A neutral As vacancy in Mg3Ga8As10 (space group P3m1) (As-rich) was studied in ML-r2SCAN, where its E_f equals 2.7 eV.
Within ML-r2SCAN+rVV10, a neutral Ge vacancy in monoclinic GeEuS3 (space group No. 14) (Ge-rich conditions) is found to have an E_f of 1.7 eV.
Within ML-r2SCANh, a neutral Ir vacancy in monoclinic IrSnS (iridium tin sulfide) (space group No. 14) (Ir-rich conditions) is found to have an E_f of 3.1 eV.
Within ML-r2SCAN, a neutral Si vacancy in orthorhombic Fe7Si (iron silicide) (space group No. 71) (Si-rich conditions) is found to have an E_f of 2.7 eV.
A neutral Fe vacancy in orthorhombic FeN (iron nitride) (space group No. 62) (Fe-rich conditions) was studied in ML-r2SCAN, where its E_f equals 2.3 eV.
A neutral Ag vacancy in orthorhombic AgAl11O17 (silver aluminum oxide) (space group No. 40) (Ag-rich conditions) was studied in ML-r2SCAN, where its E_f equals 1.0 eV.
Within ML-r2SCAN, a neutral Ba vacancy in hexagonal BaMo3Te3 (barium molybdenum telluride) (space group No. 176) (Ba-rich conditions) is found to have an E_f of 2.8 eV.
A neutral As vacancy in monoclinic ZrAs2O5 (space group No. 15) (As-rich conditions) was studied in ML-r2SCAN, where its E_f equals 4.2 eV.
Within ML-r2SCAN, a neutral O vacancy in Sr2AlRhO6 (space group P63mc) (O-rich) is found to have an E_f of 1.7 eV.
A neutral S vacancy in cubic Sn4Nb3S7 (tin niobium sulfide) (space group No. 225) (S-rich conditions) was studied in ML-r2SCAN, where its E_f equals 2.7 eV.
A neutral Zr vacancy in tetragonal ZrAuGe2 (zirconium gold germanide) (space group No. 129) (Zr-rich conditions) was studied in ML-r2SCAN, where its E_f equals 3.6 eV.
A neutral Sb vacancy in Pt20Sb7 (space group R-3) (Sb-rich) was studied in ML-r2SCAN, where its E_f equals 2.0 eV.
A neutral O vacancy in monoclinic W(PtO3)(PtO4) (space group No. 5) (O-rich conditions) was studied in ML-r2SCAN+U, where its E_f equals 2.0 eV.
A neutral Sn vacancy in orthorhombic SnIr7Rh9 intermetallic (space group No. 44) (Sn-rich conditions) was studied in ML-r2SCAN, where its E_f equals 2.5 eV.
A neutral Tm vacancy in monoclinic Tm3CoSi3 (thulium cobalt silicide) (space group No. 12) (Tm-rich conditions) was studied in ML-r2SCAN, where its E_f equals 3.4 eV.
A neutral Pd vacancy in tetragonal Pd4MnLa2 intermetallic (space group No. 140) (Pd-rich conditions) was studied in ML-r2SCAN, where its E_f equals 1.4 eV.